Machine-learning estimates, not calculations

{"formula": "HfO2", "sg": "P21/c", "case": "N_O–V_O complex in charge state -1, monoclinic", "xc": "surrogate HSE06", "kinetic barrier to long-range diffusion [eV]": 3.21}
{"formula": "zinc-blende GaAs", "case": "Re_Ga + V_Ga complex in charge state +1", "xc": "ML-predicted r2SCAN", "diffusion barrier [eV]": 2.41}
{"formula": "silicon", "case": "W_Si-V_Si pair carrying total charge -1", "xc": "surrogate r2SCAN", "activation energy for migration [eV]": 1.88}
{"formula": "CaF2", "case": "Hf on interstitial sites in charge state +4, fluorite-type", "xc": "surrogate HSE06", "migration barrier [eV]": 2.87}
{"formula": "bixbyite Y2O3", "case": "Cl on the O site paired with a O vacancy [+3]", "xc": "estimated r2SCAN", "migration enthalpy [eV]": 1.8}
{"formula": "ZrO2", "sg": "P21/c", "case": "diffusing Pd interstitials carrying total charge +3, monoclinic", "xc": "estimated HSE06", "migration barrier [eV]": 3.24}
{"formula": "ZrSiO4", "sg": "I41/amd", "case": "In migration by the interstitial mechanism, zircon-type, charge +1", "xc": "ML-estimated r2SCAN", "activation energy for migration [eV]": 0.24}
{"formula": "Ta", "sg": "Im-3m", "case": "B migration by the vacancy mechanism, bcc, on Ta's site, paired with a vacancy of Ta", "xc": "ML-r2SCAN", "hopping barrier for long-range diffusion [eV]": 1.15}